Estimated by a model fitted to DFT

| Formula | Space group | Case | Theory | Remark | Result |
|---|---|---|---|---|---|
| hexagonal BN | - | Sb incorporated on the B sublattice adjacent to Ga incorporated on the N sublattice (SbB–GaN) | surrogate HSE06 | shallow levels aren't counted | donor level (+/0) above Ev 3.01 eV |
| 2H-WSe2 | P63/mmc | Ga on W's site next to interstitial O | surrogate HSE06 | shallow levels aren't counted | double acceptor level (-/2-) above Ev 0.72 eV |
| bixbyite In2O3 | Ia-3 | Ca on In's site next to Hf on In's site | ML-HSE06 | shallow levels aren't counted | donor level (+/0) above Ev 0.32 eV |
| monoclinic ZrO2 | P21/c | Ba on Zr's site next to Y on Zr's site | estimated HSE06 | shallow levels aren't counted | double donor level (2+/+) above Ev 0.31 eV |
| hafnon (HfSiO4) | - | N incorporated on the O sublattice adjacent to In incorporated on the Hf sublattice (NO–InHf) | surrogate HSE06 | shallow levels aren't counted | transition level (3+/+) above Ev 1.41 eV |
| monoclinic HfO2 | - | Ti incorporated on the Hf sublattice adjacent to K incorporated on the Hf sublattice (TiHf–KHf) | estimated HSE06 | shallow levels aren't counted | acceptor level (0/-) above Ev 1.04 eV |
| hexagonal La2O3 | P-3m1, No. 164 | Ca incorporated on the La sublattice adjacent to C incorporated on the La sublattice (CaLa–CLa) | ML-predicted HSE06 | shallow levels aren't counted | donor level (+/0) above Ev 0.89 eV |
| 4H-SiC | - | Pd incorporated on the Si sublattice adjacent to Bi incorporated on the C sublattice (PdSi–BiC) | ML-HSE06 | shallow levels aren't counted | donor level (+/0) above Ev 1.01 eV |
| wurtzite BeO | P6_3mc, No. 186 | Be monovacancy adjacent to Si incorporated on the Be sublattice (VBe–SiBe) | ML-estimated HSE06 | shallow levels aren't counted | donor level (+/0) above Ev 1.27 eV |
| HfZrO4 | Pc, No. 7 | Ta incorporated on the Hf sublattice adjacent to Be incorporated on the Zr sublattice (TaHf–BeZr), modeled as an ordered alloy | ML-estimated HSE06 | shallow levels aren't counted | acceptor level (0/-) above Ev 1.21 eV |
| alpha-Al2O3 | - | Hf incorporated on the Al sublattice adjacent to Be incorporated on the Al sublattice (HfAl–BeAl) | ML-estimated HSE06 | shallow levels aren't counted | double donor level (2+/+) above Ev 0.47 eV |
| CuAu-type InGaAs2 | - | Mg incorporated on the Ga sublattice adjacent to Ba incorporated on the Ga sublattice (MgGa–BaGa), modeled as an ordered alloy | estimated HSE06 | shallow levels aren't counted | double acceptor level (-/2-) above Ev 0.56 eV |
| zinc blende GaAs | - | Sc incorporated on the Ga sublattice adjacent to C incorporated on the Ga sublattice (ScGa–CGa) | ML-HSE06 | shallow levels aren't counted | transition level (+/-) above Ev 1.23 eV |
| anatase TiO2 | I4_1/amd, No. 141 | Y incorporated on the Ti sublattice adjacent to P incorporated on the O sublattice (YTi–PO) | ML-estimated HSE06 | shallow levels aren't counted | transition level (4+/2+) above Ev 2.72 eV |
| diamond cubic Si | Fd-3m | Pt on Si's site next to interstitial Ni | surrogate HSE06 | shallow levels aren't counted | donor level (+/0) above Ev 0.25 eV |
| sinoite (Si2N2O) | - | K interstitial defect adjacent to Al incorporated on the Si sublattice (K_i–Al_Si) | ML-predicted HSE06 | shallow levels aren't counted | donor level (+/0) above Ev 0.24 eV |
| rhombohedral LaAlO3 | - | W incorporated on the Al sublattice adjacent to N incorporated on the O sublattice (WAl–NO) | surrogate HSE06 | shallow levels aren't counted | donor level (+/0) above Ev 3.91 eV |
| 2H-AlN | - | Ni interstitial defect adjacent to Sn incorporated on the Al sublattice (Ni_i–Sn_Al) | ML-predicted HSE06 | shallow levels aren't counted | transition level (+/-) above Ev 4.29 eV |
| zinc blende CdTe | F-43m, No. 216 | Cl interstitial defect adjacent to Li incorporated on the Cd sublattice (Cl_i–Li_Cd) | ML-HSE06 | shallow levels aren't counted | transition level (0/2-) above Ev 0.97 eV |
| alpha-quartz SiO2 | - | Sb incorporated on the Si sublattice adjacent to As incorporated on the Si sublattice (SbSi–AsSi) | ML-HSE06 | shallow levels aren't counted | transition level (2+/0) above Ev 2.92 eV |
| zinc blende GaP | - | Mg incorporated on the Ga sublattice adjacent to Cl incorporated on the P sublattice (MgGa–ClP) | surrogate HSE06 | shallow levels aren't counted | acceptor level (0/-) above Ev 1.92 eV |
| B1 MgO | - | Ti incorporated on the Mg sublattice adjacent to Te incorporated on the O sublattice (TiMg–TeO) | ML-estimated HSE06 | shallow levels aren't counted | donor level (+/0) above Ev 4.89 eV |
| rutile GeO2 | P42/mnm | interstitial Cl next to interstitial K | ML-HSE06 | shallow levels aren't counted | transition level (2+/0) above Ev 2.63 eV |
| cubic Sc2O3 | Ia-3 | Hf on Sc's site next to interstitial K | ML-HSE06 | shallow levels aren't counted | acceptor level (0/-) above Ev 5.69 eV |